Learned estimates of DFT results for materials that may not exist:

Calculations on the InGaAs (In content 68.75%)/MgSeS (S content 37.5%) interface, coherently strained to (001)-oriented AlP$_{0.25}$Sb$_{0.75}$ with ML-HSE06 + spin-orbit coupling (remark: this method failed a lab check) yield an electron barrier from the first layer into the second of 1.3 eV.
Calculations on hexagonal Co$_{3}$Te$_{4}$ (#176) with ML-r2SCAN yield a phonon-limited resistivity at 300 K of 98 μΩ cm.
With ML-r2SCAN, we obtain for the neutral Co vacancy in rhombohedral Hf$_{2}$CrCo$_{3}$ (#166) (at the Co-rich extreme) a formation energy of 2.2 eV.
Calculations on LaOF(001) (P4/nmm) with a RbLuO$_{2}$(10$\bar{1}$4) (R$\bar{3}$m) overlayer with ML-r2SCAN+rVV10 (remark: this method failed a lab check) yield a work of separation of 1.0 J/m².
With ML-r2SCAN+rVV10, we obtain for Ca4SnO5 (I4/m) a bulk modulus of 110 GPa.
Calculations on the Pt(001)–YF$_{3}$(010) interface with ML-r2SCAN+rVV10 with HSE06 band edges yield an electron barrier of 4.8 eV.
With ML-r2SCAN, we obtain for MnFeZn2 (I4/mmm) a mean linear thermal expansion at 300 K of 15 ppm/K.
With ML-r2SCAN+rVV10, we obtain for amorphous N78Ti22 oxide (remark: a learned potential made the glass) a Young's modulus of 44 GPa.
With ML-PBEsol, we obtain for the (010) surface of In4Te3 (Pnnm) an ionization energy of 4.7 eV.
With ML-r2SCAN+rVV10, we obtain for TlZn2F6 (P-1) a formation energy of -2.3 eV/atom.
Calculations on rhombohedral HgPb$_{4}$F$_{10}$ (#166) with ML-r2SCAN yield a hole mass of 6 m_e.
With ML-HSE06, we obtain for hexagonal Te$_{7}$Pt$_{8}$Rh$_{4}$F (#189) a predicted band gap of 0.0 eV.